Surrogate-model predictions

Pm-3m BaMoO3(111) on I41/amd LuPO4(110) / estimated r²SCAN+rVV10 (remark: this method failed a lab check: work of separation) / work of separation 1.7 J/m²
monoclinic Hf<sub>2</sub>Te(100)/body-centered tetragonal In(101) stack / estimated r²SCAN+rVV10 / work of separation 1.45 J/m²
cubic LaSe(100)/tetragonal KGa<sub>3</sub>(112) stack / estimated r²SCAN+rVV10 (remark: this method failed a lab check: work of separation) / work of separation 1.14 J/m²
C40 NbGe<sub>2</sub>(10-10)/CsCl-type TbZn(110) stack / estimated r²SCAN+rVV10 / work of separation 2.88 J/m²
β-W(100)/cubic ScS(100) stack / estimated r²SCAN+rVV10 / work of separation 3.43 J/m²
Fm-3m Co2FeSi(100) on Pm-3m PrMg(110) / estimated r²SCAN+rVV10 / work of separation 2.92 J/m²
Ca(001) on B-ended ReB2(0001) (rhenium diboride structure) / estimated r²SCAN+rVV10 (remark: this method has passed no lab check, and failed one on pairs that react) / work of separation 2.72 J/m²
orthorhombic Na<sub>2</sub>PtO<sub>2</sub>(011)/tetragonal InPS<sub>4</sub>(100) stack / estimated r²SCAN+rVV10 / work of separation 0.38 J/m²
hexagonal Sr(10-11)/fluorite CaF<sub>2</sub>(111) stack / estimated r²SCAN+rVV10 (remark: this method failed a lab check: work of separation) / work of separation 0.35 J/m²
hexagonal NbSe<sub>2</sub>(0001)/trigonal Li<sub>2</sub>CeP<sub>2</sub>(0001) stack / estimated r²SCAN+rVV10 (remark: this method failed a lab check: work of separation) / work of separation 0.6 J/m²
orthorhombic RuSb<sub>2</sub>(110)/trigonal HfSe<sub>2</sub>(0001) stack / estimated r²SCAN+rVV10 / work of separation 0.33 J/m²
P63/mcm Y5Si3(0001) on R-3m Bi2Te2S(0001) / estimated r²SCAN+rVV10 (remark: this method failed a lab check: work of separation) / work of separation 2.05 J/m²
P4/nmm TmOI(001) on P-4m2 Ga2AsP(001) [zincblende (100)] / estimated r²SCAN+rVV10 / work of separation 0.38 J/m²
rhombohedral PtTe(0001)/hexagonal NbAu<sub>2</sub>(11-20) stack / estimated r²SCAN+rVV10 / work of separation 1.68 J/m²
hexagonal TaSi<sub>2</sub>(0001)/cubic Cu<sub>3</sub>Au(111) stack / estimated r²SCAN+rVV10 / work of separation 3.39 J/m²
I4/mmm TaNi2(112) on F-43m BP(110) / estimated r²SCAN+rVV10 (remark: this method failed a lab check: work of separation) / work of separation 3.45 J/m²
bcc Cr(111)/hexagonal Cr<sub>2</sub>AlC(0001) stack / estimated r²SCAN+rVV10 / work of separation 4.57 J/m²
hexagonal Ti<sub>5</sub>Si<sub>3</sub>(10-10)/cubic BaSnO<sub>3</sub>(110) stack / estimated r²SCAN+rVV10 (remark: this method failed a lab check: work of separation) / work of separation 4.3 J/m²
orthorhombic Ta<sub>5</sub>B<sub>6</sub>(111)/cubic SrSe(100) stack / estimated r²SCAN+rVV10 (remark: this method failed a lab check: work of separation) / work of separation 1.28 J/m²
Pt(111) on Hf-ended HfB2(0001) (aluminium diboride structure) / estimated r²SCAN+rVV10 (remark: this method has passed no lab check, and failed one on pairs that react) / work of separation 6.34 J/m²
cubic Pd<sub>3</sub>Sn(110)/trigonal CaMg<sub>2</sub>As<sub>2</sub>(10-11) stack / estimated r²SCAN+rVV10 (remark: this method failed a lab check: work of separation) / work of separation 1.83 J/m²
tetragonal NbP(101)/orthorhombic YGe(010) stack / estimated r²SCAN+rVV10 / work of separation 2.56 J/m²
P6/mmm MgB2(10-11) on Fm-3m ZrO2(111) / estimated r²SCAN+rVV10 (remark: this method failed a lab check: work of separation) / work of separation 1.31 J/m²
fluorite-type NiSi<sub>2</sub>(111)/β-BaCu<sub>4</sub>S<sub>3</sub>(010) stack / estimated r²SCAN+rVV10 (remark: this method failed a lab check: work of separation) / work of separation 0.58 J/m²